# Predictions of a model fitted to DFT (not first-principles results)

ML-r2SCAN+rVV10 with HSE06 band edges run on MoSSe monolayer (S side down) supported on Cu3Au(111) (remark: this method failed a lab check) finished: electron barrier = 0.39 eV
ML-r2SCAN+U+rVV10 run on BaCrBe2F8 in P-1, no. 2 (remark: without LO-TO splitting) finished: top optical phonon = 881 cm⁻¹
ML-r2SCAN+rVV10 run on Cs6FeAgPb6Se11 in P-4m2, no. 115 (remark: without LO-TO splitting) finished: top optical phonon = 209 cm⁻¹
ML-HSE run on Rb2NiCe2O6 in C2/m finished: estimated band gap = 3.83 eV
ML-r²SCAN run on Ti3BiC in Cmcm, no. 63, (0 1 0) slab finished: adsorption energy of F by r2SCAN = -2.71 eV
ML-r2SCAN+rVV10 run on CdAs2 in I4_122, no. 98 finished: mean lattice thermal conductivity with one isotope of each element at 300 K by the Boltzmann equation in r2SCAN = 3.6 W/(m K)
ML-r²SCAN run on film of Ni3Si on GaP(001) finished: interface energy = 1.07 J/m²
ML-r²SCAN run on Zr4InN in P6_3/mmc, no. 194, neutral In vacancy, indium-rich environment finished: defect formation energy = 3.32 eV
ML-r2SCAN+rVV10 with HSE06 band edges run on Cu2MgSiS4(010) on a Mg4Nb2O9(0001) substrate finished: valence offset (film less substrate) = 1.03 eV
ML-HSE run on V2SiO4 in Pnma, no. 62, (0 1 0) slab, from the bulk band edges finished: ionization potential = 4.17 eV
ML-HSE run on K2Sc2Si3O10 in Fdd2, no. 43 finished: electronic permittivity = 2.77
ML-HSE run on BaCaHfSnO6 in P-1, no. 2 finished: electronic permittivity = 3.84
ML-HSE run on Rb2K3InBr6 in C2/m, no. 12 finished: estimated band gap = 4.08 eV
an ML model of a learned potential run on amorphous As48Ga17Te35 finished: density = 5.09 g/cm³
ML-r2SCAN+rVV10 run on a-Ta0.76Al0.11Bi0.09Nb0.04O2.3 (remark: a learned potential made the glass) finished: formation energy = -2.93 eV/atom
ML-r2SCAN with HSE06 band edges run on Mg8B5N10I in Imma, no. 74, substitutional Si impurity at the N site, defect formation energy minimized over growth conditions (remark: further charges may be stable) finished: formation energy with Fermi level in mid gap = 4.32 eV